These calculated values have been blurred a little, so none is exact.

Going by approximate PBE0, the transition level above valence band (0/-1) for a missing O atom in C-type Sc$_2$O$_3$ should be 6.12 eV.
In the case of a substitutional Mg impurity at the Al site paired with a substitutional S impurity at the N site in AlN (remark: at or just beyond a band edge in HSE06), the transition level above valence band (0/-1) from approximate r2SCAN is 4.90 eV.
We report the approximate PBE0 transition level above valence band (0/-1) for a substitutional C impurity at the N site paired with a N-on-O antisite in sinoite (Si$_2$N$_2$O) as 2.73 eV.
The approximate PBE0 number for the transition level above valence band (+3/+2) of a substitutional C impurity at the O site paired with a substitutional N impurity at the O site in α-Al$_2$O$_3$ (remark: the host may rearrange around C_O–N_O(+3)) is about 2.68 eV.
The approximate r2SCAN number for the transition level above valence band (+2/0) of an O interstitial in hexagonal La$_2$O$_3$ (P$\bar{3}$m1, #164) (remark: the host may rearrange around O_i(+2)) is about 0.18 eV.
